Predictions of a model fitted to DFT for known or invented materials (not simulated directly).

At the ML-r2SCAN with HSE06 band edges level, ZrCu5 on GaN(10-10) (remark: this method failed a lab check) shows an n-type Schottky barrier of 0.66 eV.

According to ML-r2SCAN with HSE06 band edges, Au3Cu on top of InAlAs2 (001) (remark: this method failed a lab check) has an n-type Schottky barrier of 0.70 eV.

At the ML-r2SCAN with HSE06 band edges level, TiRh3 on AlN(0001) (remark: this method failed a lab check) shows an n-type Schottky barrier of 3.20 eV.

According to ML-r2SCAN with HSE06 band edges, InBi on top of 6H-SiC (0001) (remark: this method failed a lab check) has an n-type Schottky barrier of 1.02 eV.

According to ML-r2SCAN with HSE06 band edges, HfIr3 on AlGaN2(10-10) (remark: this method failed a lab check) has an n-type Schottky barrier of 2.04 eV.

According to ML-r2SCAN with HSE06 band edges, ZrGe on top of GaP (110) (remark: this method failed a lab check) has an n-type Schottky barrier of 1.07 eV.

According to ML-r2SCAN with HSE06 band edges, PtGe on top of ZnS (001) (remark: this method failed a lab check) has an n-type Schottky barrier of 1.62 eV.

At the ML-r2SCAN with HSE06 band edges level, MgIn on diamond(110) (remark: this method failed a lab check) shows an n-type Schottky barrier of 4.25 eV.

At the ML-r2SCAN with HSE06 band edges level, Mo3P on top of β-Ga2O3 (100) (remark: this method failed a lab check) shows an n-type Schottky barrier of 0.46 eV.

At the ML-r2SCAN with HSE06 band edges level, GdB6 on top of AlGaN2 (000-1) (remark: this method failed a lab check; 4f levels left out) shows an n-type Schottky barrier of 1.48 eV.

At the ML-r2SCAN with HSE06 band edges level, SrVO3 on top of diamond (001) (remark: this method failed a lab check) shows an n-type Schottky barrier of 3.91 eV.

According to ML-r2SCAN with HSE06 band edges, TaNi2Ga on O-terminated diamond(001) (remark: this method failed a lab check) has an n-type Schottky barrier of 2.92 eV.